According to ML-r²SCAN, La4YScIn14Rh in Pnma has a room-temperature resistivity of 48 uOhm cm.

According to ML-PBEsol + SOC, ScAu₆Zn₈ in R3̄, No. 148 has a room-temperature resistivity of 23.5 uOhm cm.

At the ML-GGA-PBEsol level, KTi₁₂Se₁₆ in P1̄, No. 2 shows a room-temperature resistivity of 244 uOhm cm.

At the ML-r²SCAN level, CeAgAs₂ in P4/nmm, No. 129 shows a room-temperature resistivity of 37.1 uOhm cm.

According to ML-r²SCAN, Y4As3Au in I4/mmm has a room-temperature resistivity of 38.8 uOhm cm.

At the ML-GGA-PBEsol level, Zn₇Cu₃Pd₈ in P2₁/m, No. 11 shows a room-temperature resistivity of 4.47 uOhm cm.

According to ML-PBEsol + SOC, Ni₂Sn₄PdRhAu₂ in R3m, No. 160 has a room-temperature resistivity of 16.5 uOhm cm.

At the ML-PBEsol + SOC level, GdSn₃Au₅ in P4/mmm, No. 123 shows a room-temperature resistivity of 39.1 uOhm cm.

At the ML-r²SCAN level, Mn₂₈Fe₃₅CuAg₂ in I4̄2m, No. 121 shows a room-temperature resistivity of 63 uOhm cm.

According to ML-PBEsol + SOC, Ca2Nb3Ga3Si7 in P6422 has a room-temperature resistivity of 61 uOhm cm.

At the ML-r²SCAN level, Pt2SnGe in P-6m2 shows a room-temperature resistivity of 12.0 uOhm cm.

According to ML-GGA-PBEsol, LaFe2GeN in Cmcm has a room-temperature resistivity of 91 uOhm cm.